amorphous SiO₂–ZrO₂–In₂O₃ (45.6 mol% SiO₂, 37.4 mol% ZrO₂, 17 mol% In₂O₃) was studied in ML-r2SCAN (remark: a learned potential made the glass), where its total dielectric constant (electronic + ionic) equals 12.0. amorphous Ti₀.₇Si₀.₁₇Hf₀.₁₃O₁.₂₂N₀.₅₂ was studied in ML-r2SCAN (remark: a learned potential made the glass), where its total dielectric constant (electronic + ionic) equals 24.9. amorphous SiO₂–TiO₂–B₂O₃ (58.8 mol% SiO₂, 34.2 mol% TiO₂, 7 mol% B₂O₃) was studied in ML-r2SCAN (remark: a learned potential made the glass), where its total dielectric constant (electronic + ionic) equals 6.53. Within ML-r2SCAN, amorphous Si85Al15 oxynitride with 74% N (remark: a learned potential made the glass) is found to have a total dielectric constant (electronic + ionic) of 7.9. Within ML-r2SCAN, amorphous Al₂O₃–SiO₂–Sc₂O₃ (46.7 mol% Al₂O₃, 36.1 mol% SiO₂, 17.2 mol% Sc₂O₃) (remark: a learned potential made the glass) is found to have a total dielectric constant (electronic + ionic) of 9.1. amorphous Si79Al15B6 oxynitride with 65% N was studied in ML-r2SCAN (remark: a learned potential made the glass), where its total dielectric constant (electronic + ionic) equals 7.37. amorphous HfO₂–SiO₂–Nb₂O₅–Al₂O₃ (54.8 mol% HfO₂, 37.6 mol% SiO₂, 4.8 mol% Nb₂O₅, 2.7 mol% Al₂O₃) was studied in ML-r2SCAN (remark: a learned potential made the glass), where its total dielectric constant (electronic + ionic) equals 11.4. Within ML-r2SCAN, amorphous Ta69Ga27Bi4 oxide (remark: a learned potential made the glass) is found to have a total dielectric constant (electronic + ionic) of 15.7. amorphous SiO₂–BaO–GeO₂ (68 mol% SiO₂, 19 mol% BaO, 13 mol% GeO₂) was studied in ML-r2SCAN (remark: a learned potential made the glass), where its total dielectric constant (electronic + ionic) equals 6.53. Within ML-r2SCAN, amorphous La₀.₅₂Al₀.₄₈O₀.₅₇N₀.₆₂ (remark: a learned potential made the glass) is found to have a total dielectric constant (electronic + ionic) of 21.4. Within ML-r2SCAN, amorphous Ge₂₈As₃₀Sb₁₄Te₂₈ (at.%) (remark: a learned potential made the glass) is found to have a total dielectric constant (electronic + ionic) of 28.0. amorphous As35Al36Se29 was studied in ML-r2SCAN (remark: a learned potential made the glass), where its total dielectric constant (electronic + ionic) equals 11.4. amorphous Ni89Lu7Ti4 oxide was studied in ML-r2SCAN (remark: a learned potential made the glass), where its total dielectric constant (electronic + ionic) equals 13.3. Within ML-r2SCAN, amorphous Si₀.₇₆Ba₀.₂₄O₀.₆₂N₀.₇₆ (remark: a learned potential made the glass) is found to have a total dielectric constant (electronic + ionic) of 9.6. Within ML-r2SCAN, amorphous SnO₂–In₂O₃–Al₂O₃ (83 mol% SnO₂, 12.3 mol% In₂O₃, 4.7 mol% Al₂O₃) (remark: a learned potential made the glass) is found to have a total dielectric constant (electronic + ionic) of 14.6. Within ML-r2SCAN, amorphous Al46Si42Ca12 oxynitride with 13% N (remark: a learned potential made the glass) is found to have a total dielectric constant (electronic + ionic) of 7.47. Within ML-r2SCAN, amorphous Nb₂O₅–Al₂O₃ (81 mol% Nb₂O₅, 19 mol% Al₂O₃) (remark: a learned potential made the glass) is found to have a total dielectric constant (electronic + ionic) of 18.9. amorphous Ge₈₇N₁₃ (at.%, 2.580 g/cm3) was studied in ML-r2SCAN (remark: a learned potential made the glass), where its total dielectric constant (electronic + ionic) equals 23.0. amorphous SiO₂-ZrO₂-GeO₂ (molar ratio 62:29:9) was studied in ML-r2SCAN (remark: a learned potential made the glass), where its total dielectric constant (electronic + ionic) equals 6.94. Within ML-r2SCAN, amorphous Si35C54H11 at 2.102 g/cm³ (remark: a learned potential made the glass) is found to have a total dielectric constant (electronic + ionic) of 9.0. Within ML-r2SCAN, amorphous Ga₂O₃-ZnO-In₂O₃ (molar ratio 33.3:45:21.7) (remark: a learned potential made the glass) is found to have a total dielectric constant (electronic + ionic) of 13.3. Within ML-r2SCAN, amorphous Zr41Ti30Ta19Al10 oxide (remark: a learned potential made the glass) is found to have a total dielectric constant (electronic + ionic) of 22.2. amorphous Si₀.₅₄Zr₀.₃₅Ge₀.₁₁O₁.₁₃N₀.₅₈ was studied in ML-r2SCAN (remark: a learned potential made the glass), where its total dielectric constant (electronic + ionic) equals 11.6. amorphous ZnO–SnO₂–Al₂O₃ (44.7 mol% ZnO, 37.6 mol% SnO₂, 17.6 mol% Al₂O₃) was studied in ML-r2SCAN (remark: a learned potential made the glass), where its total dielectric constant (electronic + ionic) equals 12.6.